ML-r2SCAN+rVV10 with HSE06 band edges gives single-layer PdSe2 in contact with VSe2 (remark: this method failed a lab check) an electron injection barrier of 1.44 eV. ML-r2SCAN+rVV10 with HSE06 band edges predicts that single-layer MoSSe (Se side down) in contact with Tl(10-10) (remark: this method failed a lab check) has an electron injection barrier of 0.49 eV. ML-r2SCAN+rVV10 with HSE06 band edges predicts that single-layer α-In2Se3 (octahedral In down) in contact with Cu(111) (remark: this method failed a lab check) has an electron injection barrier of -0.49 eV. ML-r2SCAN+rVV10 with HSE06 band edges gives single-layer BiOBr in contact with Pd(100) (remark: this method failed a lab check) an electron injection barrier of -0.23 eV.